Machine-learning estimates for materials that may not exist.

With ML-r2SCAN meta-GGA, we obtain for AlIn3Y5 [P6_3/mcm] an elastic anisotropy (universal index) of 0.161.
Calculations on CuZnMn8La10 [P4/mmm] with ML-r2SCAN meta-GGA yield an elastic anisotropy (universal index) of 0.237.